Machine-learning estimates, not calculations

{"formula": "GaN", "sg": "P63mc", "case": "Ni migration by the interstitial mechanism, wurtzite, charge +1", "xc": "ML-predicted r2SCAN meta-GGA", "migration barrier [eV]": 0.75}